Surrogate-model predictions for real and hypothetical materials (not first-principles results)

[ML-r²SCAN+rVV10] Zr0.56Sc0.44O1.78 glass (remark: a learned potential made the glass): Young's modulus = 141 GPa
[ML-r²SCAN+rVV10] 1L-MoSSe (S side down) on a VS2 electrode: unrelaxed work of separation = 0.34 J/m²
[ML-r²SCAN+rVV10 with HSE06 band edges] Fm-3m Pt(100) on P63/mmc MoS2(0001) (remark: this method failed a lab check): electron barrier = 0.79 eV
[ML-r²SCAN+rVV10] film of LaGa2(0001) on Hf2S(0001) (remark: this method failed a lab check): work of separation = 3.58 J/m²